crystal  theory  remark  electron barrier [eV]
WN(0001) [P6̄m2]/SnSe(100) [Pnma] stack  ML-r2SCAN+rVV10 with HSE06 band edges  this method failed a lab check  0.07
TiAl(110) [P4/mmm]/AlN(101̄0) [P6₃mc] stack  ML-r2SCAN+rVV10 with HSE06 band edges  this method failed a lab check  2.63
I4/mmm ZrH2(101) on F-43m ZnS(110)  ML-r2SCAN+rVV10 with HSE06 band edges  this method failed a lab check  1.11
CuAu(101) [P4/mmm]/LiCoO₂(0001) [R3̄m] stack  ML-r2SCAN+rVV10 with HSE06 band edges  this method failed a lab check  2.54
R-3m Pt3Te4(0001) on Fm-3m NaI(100)  ML-r2SCAN+rVV10 with HSE06 band edges  this method failed a lab check  2.99
NbSi₂(101̄0) [P6₂22]/AlN(112̄0) [P6₃mc] stack, coincidence cell 4  ML-r2SCAN+rVV10 with HSE06 band edges  this method failed a lab check  2.48
Bi(0001) [R3̄m]/KDyS₂(101̄4) [R3̄m] stack  ML-r2SCAN+rVV10 with HSE06 band edges  this method failed a lab check; 4f levels left out  1.51
MoB₂(011̄2) [R3̄m]/KNdTe₂(0001) [R3̄m] stack  ML-r2SCAN+rVV10 with HSE06 band edges  this method failed a lab check; 4f levels left out  1.60